# A fitted model's guesses for possibly hypothetical materials

| Compound | Space group | Case | Theory | Remark | Formation energy with Fermi level in mid gap [eV] |
|---|---|---|---|---|---|
| CaZnO2 | P3m1 | interstitial Zn, in the growth that favours it most | ML-r2SCAN with HSE06 band edges | further charges may be stable | 0.85 |
| LiNbO3-type nickel titanate | - | $\mathrm{Co_{Ni}}$, in the growth regime where the defect forms most readily | ML-r2SCAN with HSE06 band edges | further charges may be stable | 0.18 |